Surrogate-model predictions

formula & method & remark & W$_{sep}$ [J m⁻²] \\
\hline
GaP(110) with a Nb$_{3}$Sn(110) overlayer & ML-estimated r²SCAN+rVV10 & this method failed a lab check: work of separation & 3.53 \\
Fm-3m NaF(100) on C2/m In2Si2O7(010) & ML-estimated r²SCAN+rVV10 & - & 0.92 \\